Estimated by a model fitted to DFT

Q: What does surrogate r2SCAN give for Cr substituting Si and migrating via a Si vacancy in charge state 0 in SiC (4H)?
A: The migration barrier is 4.96 eV.

Task: estimate the ML-predicted HSE06 result for a single Sr atom replacing Al with the Mg-on-Al substitution as its nearest neighbour in α-Al2O3 [R-3c].
Answer: binding energy at E_F = mid-gap -0.44 eV

Q: What does ML-predicted HSE06 give for the Mg_Si-H_i complex in silicon (remark: shallow levels aren't counted)?
A: The 0/-1 ionization level above the VBM is 0.32 eV.

Q: What does ML-HSE06 give for Mn on Zr's site next to Nb on Zr's site in baddeleyite (ZrO2) (remark: shallow levels aren't counted)?
A: The transition level below conduction band (0/-1) is 2.61 eV.

Task: estimate the ML-HSE06 result for sodium on the silicon site paired with interstitial oxygen in α-quartz SiO2 (remark: shallow levels aren't counted).
Answer: -3/-4 level relative to the VBM 6.67 eV

Task: estimate the ML-HSE06 result for substitutional S on the N sublattice next to Se substituting for N in BN [F-43m].
Answer: binding energy (positive if they attract) (S_N(+1) + Se_N(-1) → S_N–Se_N(0)) 0.77 eV

Q: What does surrogate HSE06 give for a complex of Be replacing a Hf atom and a Ti atom occupying a Hf site in hafnon, HfSiO4?
A: The energy lowering upon pairing, Be_Hf(-2) + Ti_Hf(-1) → Be_Hf–Ti_Hf(-3) is -0.46 eV.

Task: estimate the estimated HSE06 result for Te occupying one O site and Te occupying one O site on neighbouring sites in HfZrO4 [Pc] (an ordered alloy).
Answer: binding energy of the neutral pair 0.73 eV

Q: What does ML-predicted HSE06 give for As interstitial carrying total charge +1 in GaP [F-43m] (zinc-blende)?
A: The activation energy for migration is 0.66 eV.

Task: estimate the estimated HSE06 result for a complex of Sr substituting for La and a Cl interstitial in rhombohedral LaAlO3 (remark: shallow levels aren't counted).
Answer: -1/-2 level below the conduction band minimum 1.96 eV

Q: What does ML-predicted r2SCAN give for Hf in interstitial configuration [+2] in ZnTe [F-43m] (zinc-blende)?
A: The long-range migration barrier is 1.22 eV.

Task: estimate the ML-estimated HSE06 result for the In_Si-Mn_i pair in zircon, ZrSiO4.
Answer: pair binding energy at total charge +3 2.03 eV

Task: estimate the surrogate HSE06 result for the V_O-Co_i pair in rutile SnO2 [P42/mnm].
Answer: binding energy for v_O(+2) + Co_i(+3) → v_O–Co_i(+5) -1.73 eV

Q: What does estimated HSE06 give for Sc on Ga's site next to Zn on Ga's site in InGaZnO4 [P2/m] (an ordered alloy)?
A: The stabilization energy of the pair in Sc_Ga(0) + Zn_Ga(-1) → Sc_Ga–Zn_Ga(-1) is 0.04 eV.

Task: estimate the ML-HSE06 result for the nearest-neighbour configuration of Mn at an interstitial site and Sn occupying one Hf site in baddeleyite-type HfO2 (remark: shallow levels aren't counted).
Answer: thermodynamic charge transition level (+3/+2) from the valence band 2.02 eV

Q: What does ML-predicted HSE06 give for a nearest-neighbor pair of a potassium interstitial and yttrium on the titanium site in anatase TiO2?
A: The binding energy when E_F lies at the host's own trapped hole's level is -0.32 eV.